Surrogate-model predictions for possibly hypothetical materials:

Q: What does ML-DFT (r2SCAN) give for orthorhombic La2Lu2InAgS8 (Cmc21) (remark: without LO-TO splitting)?
A: The maximum zone-center phonon frequency (no LO-TO splitting) is 352 cm⁻¹.

Q: What does ML-r²SCAN+U give for triclinic Cs2Ca2CeNbFe3O12 (P-1) (remark: without LO-TO splitting)?
A: The maximum zone-center phonon frequency (no LO-TO splitting) is 804 cm⁻¹.

Q: What does ML-r²SCAN+U give for triclinic MgZnNi2P2N2O14 (P-1) (remark: without LO-TO splitting)?
A: The maximum zone-center phonon frequency (no LO-TO splitting) is 1464 cm⁻¹.

Q: What does ML-DFT (r2SCAN) give for monoclinic Sr3Cd3Pb2O8 (C2) (remark: without LO-TO splitting)?
A: The maximum zone-center phonon frequency (no LO-TO splitting) is 495 cm⁻¹.

Task: estimate the ML-r²SCAN+rVV10 result for AgCuInGaTe4 (I-4) (remark: without LO-TO splitting).
Answer: maximum zone-center phonon frequency (no LO-TO splitting) 203 cm⁻¹

Task: estimate the ML-DFT (r2SCAN) result for BaSc2(P2O7)2 (P-1) (remark: without LO-TO splitting).
Answer: maximum zone-center phonon frequency (no LO-TO splitting) 1231 cm⁻¹

Task: estimate the ML-DFT (r2SCAN) result for monoclinic VO2(IO3) (Pc) (remark: without LO-TO splitting).
Answer: maximum zone-center phonon frequency (no LO-TO splitting) 964 cm⁻¹

Task: estimate the ML-DFT (r2SCAN) result for Rb3Ir2H9 (P63/mmc) (remark: without LO-TO splitting).
Answer: maximum zone-center phonon frequency (no LO-TO splitting) 2221 cm⁻¹

Task: estimate the ML-DFT (r2SCAN) result for rhombohedral AlHf3F15 (R-3c) (remark: without LO-TO splitting).
Answer: maximum zone-center phonon frequency (no LO-TO splitting) 708 cm⁻¹

Q: What does ML-DFT (r2SCAN) give for cubic Ti3Si (Pm-3m) (remark: without LO-TO splitting)?
A: The maximum zone-center phonon frequency (no LO-TO splitting) is 325 cm⁻¹.

Task: estimate the ML-r²SCAN+U result for rhombohedral FrUF6 (R-3) (remark: without LO-TO splitting).
Answer: maximum zone-center phonon frequency (no LO-TO splitting) 582 cm⁻¹

Q: What does ML-DFT (r2SCAN) give for LaFe4P12 (Im-3) (remark: without LO-TO splitting)?
A: The maximum zone-center phonon frequency (no LO-TO splitting) is 424 cm⁻¹.

Task: estimate the ML-r²SCAN+rVV10 result for KTlSe2 (I-42d) (remark: without LO-TO splitting).
Answer: maximum zone-center phonon frequency (no LO-TO splitting) 199 cm⁻¹

Task: estimate the ML-r²SCAN+U result for rhombohedral ZnMn2(AlO3)2 (R-3) (remark: without LO-TO splitting).
Answer: maximum zone-center phonon frequency (no LO-TO splitting) 737 cm⁻¹

Task: estimate the ML-r²SCAN+rVV10 result for orthorhombic CaY2Te4 (Cmcm) (remark: without LO-TO splitting).
Answer: maximum zone-center phonon frequency (no LO-TO splitting) 211 cm⁻¹

Q: What does ML-r²SCAN+rVV10 give for monoclinic PbNd2Ge2Se8 (Cc) (remark: without LO-TO splitting)?
A: The maximum zone-center phonon frequency (no LO-TO splitting) is 293 cm⁻¹.

Q: What does ML-DFT (r2SCAN) give for tetragonal SmBi2O4Br (P4/mmm) (remark: without LO-TO splitting)?
A: The maximum zone-center phonon frequency (no LO-TO splitting) is 527 cm⁻¹.

Task: estimate the ML-DFT (r2SCAN) result for rhombohedral KYSe2 (R-3m) (remark: without LO-TO splitting).
Answer: maximum zone-center phonon frequency (no LO-TO splitting) 203 cm⁻¹

Q: What does ML-DFT (r2SCAN) give for tetragonal MnRh (P4/mmm) (remark: without LO-TO splitting)?
A: The maximum zone-center phonon frequency (no LO-TO splitting) is 236 cm⁻¹.

Task: estimate the ML-DFT (r2SCAN) result for monoclinic Sr14Hf2ZrSn11Au4 (Cc) (remark: without LO-TO splitting).
Answer: maximum zone-center phonon frequency (no LO-TO splitting) 196 cm⁻¹

Q: What does ML-r²SCAN+U give for monoclinic V2FeBS8 (P21) (remark: without LO-TO splitting)?
A: The maximum zone-center phonon frequency (no LO-TO splitting) is 765 cm⁻¹.

Task: estimate the ML-r²SCAN+U result for rhombohedral Na(HNO3)3(NO3) (R3) (remark: without LO-TO splitting).
Answer: maximum zone-center phonon frequency (no LO-TO splitting) 2995 cm⁻¹

Q: What does ML-DFT (r2SCAN) give for rhombohedral Pb2ZrTiO6 (R3m) (remark: without LO-TO splitting)?
A: The maximum zone-center phonon frequency (no LO-TO splitting) is 784 cm⁻¹.

Task: estimate the ML-r²SCAN+rVV10 result for AlIn2Bi2PbF10 (C2/c) (remark: without LO-TO splitting).
Answer: maximum zone-center phonon frequency (no LO-TO splitting) 595 cm⁻¹

Q: What does ML-DFT (r2SCAN) give for monoclinic Sr7MnSbP14 (P21/m) (remark: without LO-TO splitting)?
A: The maximum zone-center phonon frequency (no LO-TO splitting) is 452 cm⁻¹.

Task: estimate the ML-r²SCAN+rVV10 result for Cu2MgSnTe2Se2 (C2) (remark: without LO-TO splitting).
Answer: maximum zone-center phonon frequency (no LO-TO splitting) 263 cm⁻¹

Q: What does ML-DFT (r2SCAN) give for tetragonal Zn2GaVN4 (I-4) (remark: without LO-TO splitting)?
A: The maximum zone-center phonon frequency (no LO-TO splitting) is 797 cm⁻¹.

Task: estimate the ML-DFT (r2SCAN) result for Rb3IrH5 (P4/mbm) (remark: without LO-TO splitting).
Answer: maximum zone-center phonon frequency (no LO-TO splitting) 2053 cm⁻¹

Task: estimate the ML-DFT (r2SCAN) result for cubic NiGa2O4 (Fd-3m) (remark: without LO-TO splitting).
Answer: maximum zone-center phonon frequency (no LO-TO splitting) 704 cm⁻¹

Task: estimate the ML-r²SCAN+rVV10 result for BaMgPS4 (I-4) (remark: without LO-TO splitting).
Answer: maximum zone-center phonon frequency (no LO-TO splitting) 534 cm⁻¹

Task: estimate the ML-r²SCAN+U+rVV10 result for rhombohedral SrFe2(SO3)4 (R3) (remark: without LO-TO splitting).
Answer: maximum zone-center phonon frequency (no LO-TO splitting) 1087 cm⁻¹

Task: estimate the ML-r²SCAN+rVV10 result for triclinic CoH3C2O2Cl2 (P-1) (remark: without LO-TO splitting).
Answer: maximum zone-center phonon frequency (no LO-TO splitting) 3365 cm⁻¹